Neural-network predictions for real and hypothetical materials (not first-principles results)

ML-r²SCAN+U run on Yb7NiF12 in R-3 finished: longitudinal wave velocity = 3.54 km/s
ML-r²SCAN+rVV10 run on Nb2PtSe2S4 in P-6m2 finished: spectral width of the hyperbolic regime = 0.154 eV
ML-r²SCAN and r²SCAN+rVV10 run on ordered Hg0.75Mg0.25Te in I-42m finished: below-gap reflectance = 0.277
ML-r2SCAN run on Gd11La5O24 in C2, T/K = 300 finished: heat-capacity-weighted mean anharmonic linewidth relative to frequency (%) = 1.75
ML-r2SCAN run on BaVO2(PO4) in P21/c finished: transverse acoustic velocity = 2.83 km/s
ML-r²SCAN+rVV10 and r²SCAN run on InPO2S2 in C2 finished: highest longitudinal piezoelectric charge constant d = 10.6 pC/N
ML-r2SCAN run on KCa3NbO6 in R-3c finished: predicted V(dE_g/dV) = -0.69 eV
ML-r²SCAN+rVV10 run on Ge2Po2Te3 in R-3m finished: reflectivity for light of wavelength 550 nm = 76.0 %